Estimated by a model fitted to DFT

Crystal; Theory; Remark; Result
Pm-3m LiTl(100) on C2/m TiO(001); ML-predicted r²SCAN+rVV10; -; work of interfacial separation 1.65 J m⁻²
orthorhombic SrSn(010)/hexagonal Ti(10-11); ML-predicted r²SCAN+rVV10; -; work of interfacial separation 1.54 J m⁻²
orthorhombic Ca2SnO4(010)/cubic GaP(110); ML-predicted r²SCAN+rVV10; -; work of interfacial separation 0.92 J m⁻²
hexagonal NiAs(10-10)/orthorhombic BaCeO3(001); ML-predicted r²SCAN+rVV10; this method failed a lab check: work of separation; work of interfacial separation 0.89 J m⁻²
NiAs-type RhTe(10-11)/rhombohedral Sb(0001); ML-predicted r²SCAN+rVV10; -; work of interfacial separation 1.23 J m⁻²
interface between Pt(111) and cubic perovskite-type SrVO3(110); ML-predicted r²SCAN+rVV10; this method has passed no lab check, and failed one on pairs that react; work of separation (WoS) 1.3 J m⁻²
tetragonal YB4(100)/cubic NdSe(100); ML-predicted r²SCAN+rVV10; -; work of interfacial separation 1.75 J m⁻²
cubic Ir(110)/rhombohedral Ca2PI(0001); ML-predicted r²SCAN+rVV10; this method failed a lab check: work of separation; work of interfacial separation 0.66 J m⁻²
tetragonal Nb5Se4(110)/monoclinic Pt5Se4(001); ML-predicted r²SCAN+rVV10; -; work of interfacial separation 1.08 J m⁻²
tetragonal WB(112)/cubic CuI(100); ML-predicted r²SCAN+rVV10; this method failed a lab check: work of separation; work of interfacial separation 1.18 J m⁻²
Fm-3m Co2MnAl(111) on P63/mmc NbSe2(0001); ML-predicted r²SCAN+rVV10; -; work of interfacial separation 2.21 J m⁻²
cubic HfN(100)/hexagonal TiSe(10-10); ML-predicted r²SCAN+rVV10; -; work of interfacial separation 1.06 J m⁻²
interface between Ni(111) and calcium hexaboride-type LaB6(111); ML-predicted r²SCAN+rVV10; this method has passed no lab check, and failed one on pairs that react; work of separation (WoS) 2.87 J m⁻²
cubic Ir(111)/monoclinic CuNbO3(021); ML-predicted r²SCAN+rVV10; this method failed a lab check: work of separation; work of interfacial separation 1.51 J m⁻²
tetragonal Ba2CaWO6(101)/rhombohedral RbErO2(0001); ML-predicted r²SCAN+rVV10; -; work of interfacial separation 0.93 J m⁻²
interface between Ag(111) and C(001) (diamond type); ML-predicted r²SCAN+rVV10; this method failed its lab check; work of separation (WoS) 1.9 J m⁻²